Machine-learned estimates follow: all values approximate what the named method would give, and none is a calculation or measurement. Some random noise has been added.

The estimated r2SCAN+rVV10 value of the relaxed adhesion energy (work per area to split the interface, minimized over which surface keeps the impurity) for the In(101)/HfO2(101) (tetragonal zirconia structure) interface with 9.8 atoms/nm² of O (remark: this method failed a lab check: a work of adhesion's change between two substrates) is 1.4 J/m2.
Based on estimated HSE06, the binding energy (cost of moving the two defects far apart, all species neutral) for a defect pair in WS2 (P63/mmc) with substitutional P on the S site next to an extra Ta atom between lattice sites is estimated at 2.1 eV.
Result for PdSi on SiGe(110) with the B_Si substitutional defect at the interface (remark: an idealized interface), estimated r2SCAN level, segregation energy (minimum dopant energy over interface sites minus its energy within the semiconductor): -0.2 eV.
The estimated HSE06 value of the pair stabilization energy (energy saved by combining two neutral defects into a neutral complex) for a pair of adjacent defects in silicon comprising the Li interstitial and an interstitial Sc atom is 0.8 eV.
For Cl on the S sublattice and the Si-on-S substitution in adjacent positions in the monolayer WS2 lattice, estimated HSE06 gives the pairing energy (isolated neutral defects minus neutral pair, positive if bound) as about 1.9 eV.
Checked the estimated r2SCAN+rVV10 relaxed separation work for Al(111) deposited over 4.2e14 atoms/cm² of S on rhombohedral trifluoride-type AlF3(01-12) (remark: this method failed a lab check: a work of adhesion's change between two substrates) and got 0.40 J/m2.
The estimated HSE06 result for the attachment energy (one extra neutral interstitial joining a neutral cluster, positive if bound) of an extra Sc atom between lattice sites held at a dopant-vacancy complex of composition SbV in silicon is 3.14 eV.
Checked the estimated r2SCAN impurity-modified work of separation for the NiAl(110)/fluorite-type CoSi2(111) interface after the addition of 4.1 atoms of S per square nanometre (remark: not checked against measurements) and got about 0.6 J/m².
Here the neutral complex binding energy for a complex of an adsorbed H atom and the C adatom at nearest-neighbour separation in monolayer WS2 is given by estimated HSE06 as 1.1 eV.
For the relaxed work of separation for Cu(111) on Sc-ended ScB2(0001) (aluminium diboride structure) with 0.21 ML of Cl trapped beneath the film (remark: not checked against measurements), the estimated r2SCAN value is about 0.7 J/m2.
Turning to the 1NN complex of an interstitial Co atom with substitutional C on the In site in zinc-blende InP, the estimated HSE06 pair binding energy (energy of the isolated neutral defects minus that of the neutral pair) amounts to about 2.5 eV.
